Estimated by a model fitted to DFT

Calculations on tetragonal NbP(103) covered by CsCl-type TbZn(100) with ML-r2SCAN+rVV10 yield an ideal work of separation (W_sep) of 3.12 J m⁻².
With ML-r2SCAN+rVV10, we obtain for tetragonal SnO2(100) covered by cubic SnTe(100) an ideal work of separation (W_sep) of 0.54 J m⁻².
Calculations on tetragonal AgGaSe2(103) covered by cubic CaO(100) with ML-r2SCAN+rVV10 yield an ideal work of separation (W_sep) of 0.53 J m⁻².
Calculations on hexagonal CdSe(11-20) covered by cubic FeNi3(110) with ML-r2SCAN+rVV10 (remark: this method failed a lab check: work of separation) yield an ideal work of separation (W_sep) of 1.75 J m⁻².